Approximate values from a learned model for possibly hypothetical materials

Q: What does ML-DFT-r2SCAN give for lithium strontium hydride (Li4SrH6) (Cmcm, no. 63)?
A: The hole mass (along c) is 1.0 m_e.

Q: What does ML-r2SCAN+rVV10 give for barium cadmium bromide (BaCd2Br6) (P-31m, no. 162)?
A: The hole mass (along c) is 4 m_e.

Task: estimate the ML-DFT-r2SCAN result for BaCu4HfO(NbO4)4 (P4212, no. 90).
Answer: hole mass (along c) 9 m_e

Q: What does ML-DFT-r2SCAN give for La3AlSnSe7 (P63)?
A: The hole mass (along c) is 0.9 m_e.

Task: estimate the ML-DFT-r2SCAN result for Cu2NpHfS4 (I-42m).
Answer: hole mass (along c) 5 m_e

Task: estimate the ML-DFT-r2SCAN result for LiTiO(VO4) (Pnma, no. 62).
Answer: hole mass (along c) 6 m_e

Task: estimate the ML-r2SCAN+rVV10 result for ordered BiTe0.5S5.5As (P-1, no. 2).
Answer: hole mass (along c) 1.8 m_e

Task: estimate the ML-r2SCAN+rVV10 result for ordered KBr0.75Cl0.25 (Pmn21, no. 31).
Answer: hole mass (along c) 4 m_e

Q: What does ML-DFT-r2SCAN give for La12YSn2VO24 (R-3, no. 148)?
A: The hole mass (along c) is 9 m_e.

Q: What does ML-r2SCAN+U give for MgFeF5 (P21/c)?
A: The hole mass (along c) is 12 m_e.

Task: estimate the ML-r2SCAN+rVV10 result for CdTc2O8 (Pca21).
Answer: hole mass (along c) 10 m_e

Q: What does ML-DFT-r2SCAN give for ordered Ba0.5Sr0.5AgSeF (P4mm, no. 99)?
A: The hole mass (along c) is 8 m_e.

Q: What does ML-r2SCAN+rVV10 give for cesium praseodymium telluride (CsPrTe2) (R-3m, no. 166)?
A: The hole mass (along c) is 2.5 m_e.

Task: estimate the ML-r2SCAN+rVV10 result for Rb4GeS4 (P42/nmc, no. 137).
Answer: hole mass (along c) 8 m_e

Task: estimate the ML-DFT-r2SCAN result for Ca4AsPTe (I4mm, no. 107).
Answer: hole mass (along c) 0.5 m_e

Task: estimate the ML-r2SCAN+rVV10 result for potassium strontium indium telluride (KSrInTe3) (Cmcm, no. 63).
Answer: hole mass (along c) 1.3 m_e